ML-HSE06 + spin-orbit coupling predicts that the junction between In0.1875Al0.0625Ga0.75As and GaAsP (P content 12.5%), pseudomorphic on In0.625Al0.375As(001) has a predicted second layer's gap of 0.599 eV.

ML-HSE06 + spin-orbit coupling gives the junction between Al0.4375Ga0.5625As0.5625P0.4375 and In0.6875Ga0.3125As0.25P0.75, pseudomorphic on Ge(110) a predicted second layer's gap of 1.36 eV.

ML-HSE06 + spin-orbit coupling predicts that the junction between ZnSe and GaAsSb (Sb content 43.75%), pseudomorphic on GaSb(001) has a predicted second layer's gap of 0.338 eV.

ML-HSE06 + spin-orbit coupling gives In0.1875Al0.8125Sb/Al0.0625Ga0.9375Sb on GaSb(001) a predicted second layer's gap of 0.632 eV.

ML-HSE06 + spin-orbit coupling predicts that the junction between SiGe (Ge content 90.625%) and Si0.1875Ge0.75Sn0.0625, pseudomorphic on GaAs(001) has a predicted second layer's gap of 0.73 eV.

ML-HSE06 + spin-orbit coupling predicts that Ge/Si0.59375Ge0.40625 on GaAs(110) has a predicted second layer's gap of 0.91 eV.

ML-HSE06 + spin-orbit coupling gives the junction between InAlAs (In content 31.25%) and Al0.3125Ga0.6875As0.0625Sb0.9375, pseudomorphic on GaSb(001) a predicted second layer's gap of 0.94 eV.

ML-HSE06 + spin-orbit coupling predicts that the junction between InAlAs (In content 31.25%) and GaAsSb (Sb content 18.75%), pseudomorphic on GaAs(001) has a predicted second layer's gap of 1.00 eV.

ML-HSE06 + spin-orbit coupling gives the junction between Zn0.25Cd0.75S0.5Te0.5 and Zn0.5Cd0.5S0.125Se0.4375Te0.4375, pseudomorphic on InAs(001) a predicted second layer's gap of 1.43 eV.

ML-HSE06 + spin-orbit coupling gives the junction between GaAsP (P content 62.5%) and SiGe (Ge content 78.125%), pseudomorphic on AlP(001) a predicted second layer's gap of 0.76 eV.

ML-HSE06 + spin-orbit coupling gives the junction between In0.4375Ga0.5625As0.9375Sb0.0625 and MgS0.25Se0.4375Te0.3125, pseudomorphic on InP(001) a predicted second layer's gap of 2.70 eV.

ML-HSE06 + spin-orbit coupling gives the junction between ZnSTe (Te content 31.25%) and InGaAs (In content 25%), pseudomorphic on InP(001) a predicted second layer's gap of 0.635 eV.